Surrogate-model predictions

When the F_i–S_Si center in Si (silicon) is calculated with ML-estimated hybrid DFT (HSE06), the pair binding energy for (S_Si-F_i)^• from S_Si^× + F_i^• (> 0 is attractive) is 1.86 eV.

When the Te_Si–Ge_Si center in 4H-silicon carbide is calculated with ML-hybrid DFT (HSE06) (remark: shallow levels aren't counted), the (+2/+1) level relative to the valence band maximum is 2.3 eV.

When the Nb_Hf–Hf_O center in baddeleyite-type hafnia is calculated with surrogate hybrid DFT (HSE06) (remark: shallow levels aren't counted), the (+7/+5) level relative to the valence band maximum is 1.93 eV.

When the Si_i–N_O center in quartz (silicon dioxide) in #154 is calculated with ML-hybrid DFT (HSE06), the pair binding energy for (N_O-Si_i)^• from N_O′ + Si_i^•• (> 0 is attractive) is 4.51 eV.

When the Y_Ga–La_Ga center in GaN (gallium(III) nitride) is calculated with ML-predicted hybrid DFT (HSE06) (remark: shallow levels aren't counted), the (+1/0) level relative to the valence band maximum is 0.23 eV.

We ran ML-predicted hybrid DFT (HSE06) on the Cr_i–V_N center in AlN (aluminum nitride) (remark: shallow levels aren't counted) and found that its (+3/+2) level's depth below the conduction band minimum is 4.55 eV.

When the W_Ge–O_Ge center in alpha-quartz germania in #152 is calculated with ML-hybrid DFT (HSE06), the pair binding energy for (O_Ge-W_Ge)′ from O_Ge′ + W_Ge^× (> 0 is attractive) is 1.95 eV.

When the N_O–F_O center in ZnO (zinc(II) oxide) is calculated with ML-predicted hybrid DFT (HSE06) (remark: shallow levels aren't counted), the (+1/0) level relative to the valence band maximum is 0.9 eV.

When the V_O–As_O center in MgO (magnesia) is calculated with estimated hybrid DFT (HSE06), the pair binding energy for (As_O-V_O)^• from As_O^× + V_O^• (> 0 is attractive) is 1.56 eV.

When the W_Sr–Al_Ti center in antiferrodistortive STO is calculated with surrogate hybrid DFT (HSE06) (remark: shallow levels aren't counted), the (+4/+3) level relative to the valence band maximum is 0.12 eV.

When diffusion of interstitial Se in tetragonal zirconium dioxide in #137 (doubly negative) is calculated with ML-estimated DFT (r2SCAN), the migration barrier is 1.23 eV.

When the Cu_i–N_As center in CuAu-I ordered In0.5Ga0.5As in #115 (modeled as an ordered alloy) is calculated with ML-predicted hybrid DFT (HSE06), the pair binding energy for neutral pair from neutral constituents (> 0 is attractive) is 0.12 eV.